Machine-learning estimates, not calculations

Q: What does ML-HSE06 give for substitutional As on the Si sublattice paired with a Cr_i interstitial in α-quartz SiO2?
A: The pair binding energy (As_Si(+1) + Cr_i(+1) → As_Si–Cr_i(+2)) is -0.67 eV.

Q: What does ML-estimated HSE06 give for the Cl_N substitutional defect and a single Ge atom replacing Ga side by side in wurtzite GaN (remark: shallow levels aren't counted)?
A: The energy of the +3/+1 transition below the conduction band bottom is 1.11 eV.

Q: What does surrogate HSE06 give for a Hf interstitial beside a V_O vacancy in monoclinic HfO2?
A: The binding energy with the Fermi level at mid-gap is -0.75 eV.

Task: estimate the ML-predicted r2SCAN result for the -2 state of S in interstitial configuration in wurtzite BeO.
Answer: migration barrier 2.28 eV

Task: estimate the ML-HSE06 result for substitutional Mn on the B sublattice paired with Ti in place of one B atom in h-BN (P63/mmc) (remark: shallow levels aren't counted).
Answer: E_C − ε(+2/+1) 5.01 eV

Q: What does ML-estimated HSE06 give for one Zn atom in place of a host Al atom with the Li_i defect as its nearest neighbour in wurtzite AlN?
A: The pair binding energy (Zn_Al(0) + Li_i(+1) → Zn_Al–Li_i(+1)) is 0.3 eV.

Q: What does estimated HSE06 give for the 1NN complex of Sn occupying one Ga site with Hf on the Ga sublattice in zinc-blende GaAs?
A: The binding energy of the complex formed via Hf_Ga(+1) + Sn_Ga(+1) + 2 e⁻ → Hf_Ga–Sn_Ga(0) is -0.26 eV.

Q: What does ML-HSE06 give for Nb on Si's site next to Zn on Hf's site in HfSiO4 (I41/amd)?
A: The binding energy (positive if they attract) (Nb_Si(+1) + Zn_Hf(0) → Nb_Si–Zn_Hf(+1)) is 0.64 eV.